Predictions of a model fitted to DFT for materials that may not exist:

ML-r2SCAN run on rhombohedral Eu3Lu4O9 (R3), one europium and one lutetium atom with their lattice sites swapped, charge: 0 finished: defect formation energy E_form of a closely spaced antisite pair = 0.83 eV
ML-r2SCAN run on tetragonal Sc2Mg2Cu2AgZn (P-4m2), one copper and one zinc atom with their lattice sites swapped, charge: 0 finished: defect formation energy E_form of a closely spaced antisite pair = -0.08 eV
ML-r2SCAN run on monoclinic LaFePdSb2 (P21/m), one lanthanum and one iron atom with their lattice sites swapped, charge: 0 finished: defect formation energy E_form of a closely spaced antisite pair = 3.14 eV
ML-r2SCAN run on Rh7NiGe16 (Fm-3m), Rh and Ni on each other's sites, charge: 0 finished: defect formation energy E_form of a closely spaced antisite pair = 0.13 eV
ML-r2SCAN+rVV10 run on Ba6TeSe3S2 (C2/m), Ba and S on each other's sites, charge: 0 finished: defect formation energy E_form of a closely spaced antisite pair = 7.38 eV
ML-r2SCAN run on orthorhombic Eu2Cu2O5 (Pna21), one copper and one europium atom with their lattice sites swapped, charge: 0 finished: defect formation energy E_form of a closely spaced antisite pair = 2.05 eV
ML-r2SCAN run on cubic K3Sb (Fm-3m), one antimony and one potassium atom with their lattice sites swapped, charge: 0 finished: defect formation energy E_form of a closely spaced antisite pair = 2.56 eV
ML-r2SCAN+U run on orthorhombic CoCrO4 (Cmcm), one cobalt and one chromium atom with their lattice sites swapped, charge: 0 finished: defect formation energy E_form of a closely spaced antisite pair = 3.08 eV
ML-r2SCAN run on orthorhombic Al2Te3As4 (Pban), one arsenic and one aluminum atom with their lattice sites swapped, charge: 0 finished: defect formation energy E_form of a closely spaced antisite pair = 1.35 eV
ML-r2SCAN run on cubic Ti6CuGa (Pm-3), one copper and one gallium atom with their lattice sites swapped, charge: 0 finished: defect formation energy E_form of a closely spaced antisite pair = 0.27 eV
ML-r2SCAN run on cubic SrLu2O4 (Fd-3m), one lutetium and one strontium atom with their lattice sites swapped, charge: 0 finished: defect formation energy E_form of a closely spaced antisite pair = 1.47 eV
ML-r2SCAN run on tetragonal CaNi2Sb2 (P4/nmm), one nickel and one antimony atom with their lattice sites swapped, charge: 0 finished: defect formation energy E_form of a closely spaced antisite pair = 2.34 eV
ML-r2SCAN run on BaZrGe3O9 (P-6c2), Ge and Zr on each other's sites, charge: 0 finished: defect formation energy E_form of a closely spaced antisite pair = 1.41 eV
ML-r2SCAN run on triclinic Y2Te2O9 (P-1), one yttrium and one tellurium atom with their lattice sites swapped, charge: 0 finished: defect formation energy E_form of a closely spaced antisite pair = 3.41 eV
ML-r2SCAN run on triclinic Li4Sn3BSe8S (P-1), one tin and one lithium atom with their lattice sites swapped, charge: 0 finished: defect formation energy E_form of a closely spaced antisite pair = 0.98 eV
ML-r2SCAN+rVV10 run on tetragonal Sn2NbO4 (P42/m), one oxygen and one niobium atom with their lattice sites swapped, charge: 0 finished: defect formation energy E_form of a closely spaced antisite pair = 6.85 eV
ML-r2SCAN run on trigonal K2Zr(AsO4)2 (P-3), one potassium and one arsenic atom with their lattice sites swapped, charge: 0 finished: defect formation energy E_form of a closely spaced antisite pair = 5.84 eV
ML-r2SCAN run on hexagonal YGa3 (P63/mmc), one gallium and one yttrium atom with their lattice sites swapped, charge: 0 finished: defect formation energy E_form of a closely spaced antisite pair = 3.29 eV
ML-r2SCAN run on tetragonal GaCo3Ni8Pt9 (I4mm), one platinum and one cobalt atom with their lattice sites swapped, charge: 0 finished: defect formation energy E_form of a closely spaced antisite pair = 0.01 eV
ML-r2SCAN run on orthorhombic Rb2Sn3O7 (Pnma), one rubidium and one tin atom with their lattice sites swapped, charge: 0 finished: defect formation energy E_form of a closely spaced antisite pair = 5.28 eV
ML-r2SCAN+rVV10 run on CaAgBi (F-43m), Ag and Bi on each other's sites, charge: 0 finished: defect formation energy E_form of a closely spaced antisite pair = 3.25 eV
ML-r2SCAN+rVV10 run on monoclinic W4Se2S3O3 (Pm), one sulfur and one selenium atom with their lattice sites swapped, charge: 0 finished: defect formation energy E_form of a closely spaced antisite pair = -0.22 eV
ML-r2SCAN run on hexagonal Sc2RuAl3 (P63/mmc), one aluminum and one ruthenium atom with their lattice sites swapped, charge: 0 finished: defect formation energy E_form of a closely spaced antisite pair = 0.80 eV
ML-r2SCAN run on cubic Ta3Sb (Pm-3n), one antimony and one tantalum atom with their lattice sites swapped, charge: 0 finished: defect formation energy E_form of a closely spaced antisite pair = 2.32 eV
ML-r2SCAN run on cubic B7AsO12 (P213), one arsenic and one oxygen atom with their lattice sites swapped, charge: 0 finished: defect formation energy E_form of a closely spaced antisite pair = 4.58 eV
ML-r2SCAN run on rhombohedral NaCa3Si8 (R-3m), one silicon and one sodium atom with their lattice sites swapped, charge: 0 finished: defect formation energy E_form of a closely spaced antisite pair = 2.02 eV
ML-r2SCAN run on hexagonal Tb5Co19Ga12 (P-62m), one cobalt and one terbium atom with their lattice sites swapped, charge: 0 finished: defect formation energy E_form of a closely spaced antisite pair = 1.81 eV
ML-r2SCAN run on monoclinic FeCoSn2 (P2/m), one cobalt and one iron atom with their lattice sites swapped, charge: 0 finished: defect formation energy E_form of a closely spaced antisite pair = 0.17 eV
ML-r2SCAN+rVV10 run on hexagonal IrMo3S8 (P-6m2), one molybdenum and one iridium atom with their lattice sites swapped, charge: 0 finished: defect formation energy E_form of a closely spaced antisite pair = 0.47 eV
ML-r2SCAN run on tetragonal GaAlP2 (P-4m2), one aluminum and one gallium atom with their lattice sites swapped, charge: 0 finished: defect formation energy E_form of a closely spaced antisite pair = -0.03 eV
ML-r2SCAN run on Zr2GeAs (P63/mmc), Zr and Ge on each other's sites, charge: 0 finished: defect formation energy E_form of a closely spaced antisite pair = 5.04 eV
ML-r2SCAN run on hexagonal Zr6FeAl2 (P-62m), one iron and one zirconium atom with their lattice sites swapped, charge: 0 finished: defect formation energy E_form of a closely spaced antisite pair = 1.76 eV